Surrogate-model predictions

Pm-3m Ni$_3$Si(110)/P-4m2 AlInAs$_2$(100) [zincblende (110)] by ML-predicted r2SCAN+rVV10 (remark: this method failed a lab check: work of separation) → work of interfacial separation 3.1 J/m2
Pnnm PtGe2(110) on R-3m KErS2(10-14) by ML-predicted r2SCAN+rVV10 (remark: this method failed a lab check: work of separation) → work of interfacial separation 0.7 J/m2
P63/mmc Cd(10-11) on Im-3m Na(111) by ML-predicted r2SCAN+rVV10 → work of interfacial separation 1 J/m2
P6$_3$/mmc MnSb(10-11)/R-3m RbSmO$_2$(0001) by ML-predicted r2SCAN+rVV10 (remark: this method failed a lab check: work of separation) → work of interfacial separation 0.5 J/m2
C2/m Nb$_2$Se(001)/P6$_3$mc CdBr$_2$(0001) by ML-predicted r2SCAN+rVV10 (remark: this method failed a lab check: work of separation) → work of interfacial separation 0.4 J/m2
I4/mcm W$_2$B(211)/P-42$_1$m BaTe$_3$(001) by ML-predicted r2SCAN+rVV10 (remark: this method failed a lab check: work of separation) → work of interfacial separation 2.2 J/m2
P6/mmm FeSn(20-21)/Pnma Ca$_2$Ge(001) by ML-predicted r2SCAN+rVV10 (remark: this method failed a lab check: work of separation) → work of interfacial separation 1.4 J/m2
P6$_3$/mmc Ho(10-11)/P-3m1 Ti$_2$O(0001) by ML-predicted r2SCAN+rVV10 → work of interfacial separation 3.2 J/m2
P6/mmm MgB2(10-11) on F-43m AlSb(111)A by ML-predicted r2SCAN+rVV10 (remark: this method failed a lab check: work of separation) → work of interfacial separation 1.3 J/m2
I-42d CuInSe2(110) on I4/mmm La2O2Te(101) by ML-predicted r2SCAN+rVV10 → work of interfacial separation 0.5 J/m2
P6$_3$/mmc Be(10-11)/Fm-3m TaN(100) by ML-predicted r2SCAN+rVV10 → work of interfacial separation 2.6 J/m2
Fm-3m Pt(110) on P4/mbm V3B2(100) by ML-predicted r2SCAN+rVV10 → work of interfacial separation 6.2 J/m2
P-3m1 HfTe$_2$(0001)/Im-3m Mo(111) by ML-predicted r2SCAN+rVV10 → work of interfacial separation 1.6 J/m2
Pm-3m ErMg(110)/P4$_2$/mnm MoO$_2$(100) by ML-predicted r2SCAN+rVV10 → work of interfacial separation 3.7 J/m2
Fm-3m Ni(100)/I4/mcm W$_2$B(001) by ML-predicted r2SCAN+rVV10 → work of interfacial separation 6.3 J/m2
Pnnm Zr$_2$Se(100)/P6$_3$/mmc Mg$_3$BN$_3$(10-10) by ML-predicted r2SCAN+rVV10 (remark: this method failed a lab check: work of separation) → work of interfacial separation 1.8 J/m2